Surrogate-model predictions

* Ce(001) coating on W-terminated W2B(001): surrogate r2SCAN+rVV10 (remark: this method has passed no lab check, and failed one on pairs that react) work of separation 3.9 J/m²